Sr6PtRu2O12Cl2 (space group P-3m1) by ML-r²SCAN and HSE06 → εs 12